Estimated by a model fitted to DFT

Formula  Method  Remark  W_sep [J/m^2]
Tm(0001)/NbIr(100)  estimated r²SCAN+rVV10  -  4.48
Pnnm PtGe2(110) on P4/mbm V3B2(201)  estimated r²SCAN+rVV10  -  3.11
Co2MnGe(110)/LaRh2(110)  estimated r²SCAN+rVV10  -  3.5
IrSi(011)/NbIr(101)  estimated r²SCAN+rVV10  -  3.9
V2C(111)/Pt(111)  estimated r²SCAN+rVV10  -  5.12
K2O(111)/RbHoS2(10-14)  estimated r²SCAN+rVV10  -  0.48
Ni3Sn4(20-1)/HfTe2(0001)  estimated r²SCAN+rVV10  -  0.62
LaTe(100)/NaF(100)  estimated r²SCAN+rVV10  this method failed a lab check: work of separation  0.49
ThN(100)/PrH2(110)  estimated r²SCAN+rVV10  -  1.3
CuScO2(11-20)/TlCl(110)  estimated r²SCAN+rVV10  -  0.97
P63/mmc CuS(0001) on P-3m1 La2O3(0001)  estimated r²SCAN+rVV10  this method failed a lab check: work of separation  0.95
SiC(100) [F-43m]/ScPtSb(110)  estimated r²SCAN+rVV10  -  3.73